Machine-learning estimates for materials that may not exist (not simulated directly)

With ML-r2SCAN with HSE06 band edges, we obtain for the CdS(000-1)/RhSi interface (remark: this method failed a lab check) a barrier height Φ<sub>Bn</sub> of 0.4 eV.
With ML-r2SCAN+rVV10, we obtain for the (10-11) face of cobalt chloride (space group P-3m1) an ionization energy of 6.9 eV.
With ML-r2SCAN with HSE06's shift, we obtain for 80SiO<sub>2</sub>-9.1B<sub>2</sub>O<sub>3</sub>-5.1P<sub>2</sub>O<sub>5</sub>-5.7HfO<sub>2</sub> glass (mol%) (remark: a learned potential made the glass; this method failed a lab check) an estimated optical band gap (Tauc) of 7.1 eV.
With ML-DFT-r2SCAN, we obtain for Mn2AlTeO6 (space group R-3m) a conduction-band effective mass of 0.6 m_0.